Cu3Zn4Ga4 (space group Immm), (001) surface by ML-r2SCAN meta-GGA -> γ_surf 0.8 J m-2
La3GeN (space group Pm-3m), (100) surface by ML-r2SCAN meta-GGA -> γ_surf 0.7 J m-2
BaMgZn2 (space group Pnma), (001) surface by ML-r2SCAN meta-GGA -> γ_surf 0.6 J m-2
Dy2O2Te (space group I4/mmm), (001) surface by ML-r2SCAN meta-GGA -> γ_surf 0.8 J m-2
GePtSm (space group Pnma, no. 62), (100) surface plane by ML-r2SCAN meta-GGA -> γ_surf 1.4 J m-2
Cr5B3 (space group I4/mcm), (312) surface by ML-r2SCAN meta-GGA -> γ_surf 3.6 J m-2
FeHf2N3 (space group P21/m, no. 11), (001) surface plane by ML-r2SCAN meta-GGA -> γ_surf 1.4 J m-2
NiSb2Sn (space group Immm, no. 71), (101) surface plane by ML-r2SCAN meta-GGA -> γ_surf 0.5 J m-2
K2PbO3 (space group Cmcm), (100) surface by ML-r2SCAN meta-GGA -> γ_surf 0.4 J m-2
AuGe2Sb3 (space group Cc, no. 9), (010) surface plane by ML-r²SCAN+rVV10 -> γ_surf 0.6 J m-2
Ba5CdFrH8Si7 (space group P4/mmm, no. 123), (001) surface plane by ML-r2SCAN meta-GGA -> γ_surf 0.3 J m-2
KTe2V (space group R-3m, no. 166), (10-11) surface plane by ML-r2SCAN meta-GGA -> γ_surf 0.3 J m-2
Br48InSb15 (space group Cm, no. 8), (111) surface plane by ML-r²SCAN+rVV10 -> γ_surf 0.2 J m-2
GeIn3Ti12 (space group Pmmm, no. 47), (001) surface plane by ML-r2SCAN meta-GGA -> γ_surf 1.8 J m-2
SnCuRu2 (space group R-3m), (10-17) surface by ML-r²SCAN+rVV10 -> γ_surf 1.8 J m-2
Al2GaTi9 (space group Im-3m, no. 229), (001) surface plane by ML-r2SCAN meta-GGA -> γ_surf 2.0 J m-2